Machine-learning estimates, not calculations

Formula; Method; Remark; Interfacial work of separation [J/m2]
praseodymium oxybromide (001)/copper gallium telluride (110) interface; estimated r2SCAN+rVV10; -; 0.22
iron rhodium (110)/CaCd2P2 (10-11) interface; estimated r2SCAN+rVV10; this method failed a lab check: work of separation; 1.88
SrMg2Sb2 (0001)/strontium hydride bromide (001) interface; estimated r2SCAN+rVV10; -; 0.31
tungsten disilicide (110)/V2GaC (0001) interface; estimated r2SCAN+rVV10; -; 5.28
P-3m1 TiSe2(0001) on R-3m RbLaSe2(11-20); estimated r2SCAN+rVV10; this method failed a lab check: work of separation; 0.43
SrNb4O6 (001)/gold (100) interface; estimated r2SCAN+rVV10; -; 1.76
rhodium (111)/bismuth oxytelluride (112) interface; estimated r2SCAN+rVV10; this method failed a lab check: work of separation; 1.85
iridium oxide (101)/tetragonal germanium dioxide (110) interface; estimated r2SCAN+rVV10; this method failed a lab check: work of separation; 1.16
cesium tellurium bromide (111)/hexagonal boron nitride (0001) interface; estimated r2SCAN+rVV10; -; 0.24
P4/mbm YB4(100) on Im-3m Ta(110); estimated r2SCAN+rVV10; -; 3.15
indium (101)/BaAgP (0001) interface; estimated r2SCAN+rVV10; this method failed a lab check: work of separation; 0.63
BiGaO3 (010)/niobium pentoxide (100) interface; estimated r2SCAN+rVV10; -; 0.42
Im-3m Nb(110) on I4/mcm Ta5Ge3(110); estimated r2SCAN+rVV10; -; 4.39
tungsten mononitride (10-10)/magnesium phosphide (110) interface; estimated r2SCAN+rVV10; this method failed a lab check: work of separation; 1.13
zirconium monotelluride (11-20)/hexagonal niobium nitride (10-10) interface; estimated r2SCAN+rVV10; -; 1.58
lanthanum yttrium oxide (100)/SrN6 (011) interface; estimated r2SCAN+rVV10; -; 1.08
silver (100)/aluminum diboride (10-11) interface; estimated r2SCAN+rVV10; -; 1.89
ruthenium diboride (110)–palladium (111) interface; estimated r2SCAN+rVV10; this method has passed no lab check, and failed one on pairs that react; 4.22
strontium cyanamide (01-12)/zinc oxide (11-20) interface; estimated r2SCAN+rVV10; -; 0.94
bismuth (0001)/Sr3P2O8 (0001) interface; estimated r2SCAN+rVV10; this method failed a lab check: work of separation; 0.27
FeNi (001)/cobalt monosilicide (110) interface; estimated r2SCAN+rVV10; -; 3.97
dimolybdenum boride (101)/LuRh2 (111) interface; estimated r2SCAN+rVV10; -; 4.63
hafnium monosilicide (110)/Hf3Ge (110) interface; estimated r2SCAN+rVV10; -; 4.04
ruthenium dioxide (101)/PtTe (0001) interface; estimated r2SCAN+rVV10; -; 0.63
copper(II) sulfide (0001)/rhodium silicide (111) interface; estimated r2SCAN+rVV10; -; 2.44
Hf5Ge3 (10-11)/hafnium diselenide (0001) interface; estimated r2SCAN+rVV10; this method failed a lab check: work of separation; 1.34
AlTi4N3 (0001)/manganese titanate (0001) interface; estimated r2SCAN+rVV10; this method failed a lab check: work of separation; 3.45
RbTmO2 (10-14)/neodymium oxide (01-11) interface; estimated r2SCAN+rVV10; -; 1.3
Fm-3m Pd(111) on P6/mmm ZrB2(0001); estimated r2SCAN+rVV10; -; 5.51
Cu6Sn5 (001)/barium iodide (101) interface; estimated r2SCAN+rVV10; this method failed a lab check: work of separation; 0.46
Ta3Al2C (110)/lithium (100) interface; estimated r2SCAN+rVV10; -; 2.24
LaZn5 (10-10)/cadmium telluride (110) interface; estimated r2SCAN+rVV10; this method failed a lab check: work of separation; 1.26